Estimated by a model fitted to DFT

{"compound": "SiC", "space_group": "F-43m", "system": "Mg migration by the interstitial mechanism, 3C, charge 0", "method": "ML-r2SCAN", "migration barrier [eV]": 2.07}